Estimates, from a fitted model

# ML-estimated volume per atom [Å³]; ML-estimated Young's modulus E [GPa]; ML-estimated highest phonon frequency [cm-1]; ML-estimated incompressibility [GPa]
Hg0.95Cd0.05Se: 28 38.7 173 54
Er2Tl2Si (P42/mnm): 24 87 266 72
Ce3Al2N4: 15.0 200 663 146
NaSrSiHO4: 12.1 93 1834 70
SmSrPO: 22 118 416 81
SrY2NiO5: 13.0 184 766 138
SrZn2B2S6: 20 54 876 38.7
Tb3Ge2IO8: 15.4 116 852 111
Ga3Mn: 15.7 139 272 86
EuAs4Ru6: 15.6 201 324 171
Nd2MgSi2 (P4/mbm): 23 124 333 71
Ba17Ca8Ho16Pt4O57: 15.4 154 667 121
PrGaSn: 25 102 205 66
MnTeH2WO7: 12.3 60 1757 48.6
V1.7Ti0.3BP3O12: 11.8 108 1381 61
Tm2Zr2V3AgO15: 13.6 110 937 113
CrFe2Ge: 11.8 240 277 177
MgZn3Ag6I2O6 (P-3m1): 17.3 51 601 63
LiHoNiWO6: 10.8 184 849 148
SrMo6O8: 12.3 173 669 148
Li0.99Sc0.01ZnP: 16.1 131 379 64
Ni2PAu: 12.8 112 383 163
YGe4Pd: 18.9 104 246 98
Ge10K6Se23: 29 24.5 306 17.9
Ce0.9Eu0.1Be13: 10.0 242 907 112
GaTl: 24 20.8 125 39.7
Sr3ScMnCrO8 (Amm2): 12.7 185 736 137
BaTaF7: 14.4 58 659 42.6
Ni4OF6: 10.7 130 590 122
NaIn0.9Fe0.1P2O7 (P21/c): 12.4 98 1223 71
WH5C6O3F3: 11.3 20.1 3297 12.2
Mn4P5S13: 21 45.6 572 31.4